Machine-learning estimates for known or invented materials.

| formula | method | electron barrier [eV] |
|---|---|---|
| Hf(0001) coating on rutile-type SiO2(100) | ML-r2SCAN+rVV10 with HSE06 band edges | 2.8 |
| Ga(010) coating on LaInO3(001) | ML-r2SCAN+rVV10 with HSE06 band edges | 1.2 |
| Cu(001) coating on corundum-type Ga2O3(11−20) | ML-r2SCAN+rVV10 with HSE06 band edges | 0.8 |
| CuAu(101) coating on Li2O(110) | ML-r2SCAN+rVV10 with HSE06 band edges | 4.0 |
| Ga(010) on NaTaO3(010) (orthorhombic perovskite structure) | ML-r2SCAN+rVV10 with HSE06 band edges | 0.3 |
| Re(0001) on Zr-ended CaZrO3(010) (orthorhombic perovskite structure) | ML-r2SCAN+rVV10 with HSE06 band edges | 2.2 |
| Ba(110) coating on NaF(001) | ML-r2SCAN+rVV10 with HSE06 band edges | 1.4 |
| Nb(110) on Sc2Si2O7(111) (thortveitite structure) | ML-r2SCAN+rVV10 with HSE06 band edges | 1.8 |
| TiAl(101) coating on NaF(001) | ML-r2SCAN+rVV10 with HSE06 band edges | 2.5 |
| Nb(110) on ZnWO4(010) (wolframite structure) | ML-r2SCAN+rVV10 with HSE06 band edges | 0.4 |
| K(110) on KBr(110) (rock salt structure) | ML-r2SCAN+rVV10 with HSE06 band edges | 0.6 |
| Re(0001) coating on BaO-terminated BaSnO3(001) | ML-r2SCAN+rVV10 with HSE06 band edges | -0.5 |
| Os(0001) coating on zinc blende-type SiC(110) | ML-r2SCAN+rVV10 with HSE06 band edges | 0.8 |
| K(110) coating on GaPO4(01−12) | ML-r2SCAN+rVV10 with HSE06 band edges | 1.6 |
| Ni(111) coating on V2O5(001) | ML-r2SCAN+rVV10 with HSE06 band edges | 0.5 |
| Os(0001) on ZrO2(110) (polar orthorhombic hafnia structure) | ML-r2SCAN+rVV10 with HSE06 band edges | 2.4 |
| CoAl(110) coating on YTaO4(−111) | ML-r2SCAN+rVV10 with HSE06 band edges | 1.7 |
| Re(0001) coating on Bi2O3(−101) | ML-r2SCAN+rVV10 with HSE06 band edges | 1.3 |
| Sn(100) coating on InTaO4(010) | ML-r2SCAN+rVV10 with HSE06 band edges | 1.8 |
| TiN(001) coating on SrF2(111) | ML-r2SCAN+rVV10 with HSE06 band edges | 1.8 |
| In(101) on ZnTiO3(0001) (ilmenite structure) | ML-r2SCAN+rVV10 with HSE06 band edges | 1.6 |
| Pt(111) coating on InTaO4(010) | ML-r2SCAN+rVV10 with HSE06 band edges | 2.4 |
| Ga(010) coating on quartz-type GeO2(0001) | ML-r2SCAN+rVV10 with HSE06 band edges | 0.6 |
| Tl(0001) coating on Nb2O5(110) | ML-r2SCAN+rVV10 with HSE06 band edges | 0.9 |
| W(110) coating on Bi2O3(010) | ML-r2SCAN+rVV10 with HSE06 band edges | 1.0 |
| Zn(0001) coating on WO3(−101) | ML-r2SCAN+rVV10 with HSE06 band edges | 0.1 |
| Ga(010) coating on diamond-type C(111) | ML-r2SCAN+rVV10 with HSE06 band edges | 3.9 |
| Cr(110) coating on BaF2(111) | ML-r2SCAN+rVV10 with HSE06 band edges | 2.4 |
| Pb(001) on BP(110) (zinc blende structure) | ML-r2SCAN+rVV10 with HSE06 band edges | 1.3 |
| Ru(0001) coating on β-gallia-type Ga2O3(010) | ML-r2SCAN+rVV10 with HSE06 band edges | 1.1 |
| Ta(110) coating on β-gallia-type Ga2O3(100) | ML-r2SCAN+rVV10 with HSE06 band edges | 0.2 |
| Pt3Sn(111) on La-ended La2SiO5(010) (X1 oxyorthosilicate structure) | ML-r2SCAN+rVV10 with HSE06 band edges | 3.1 |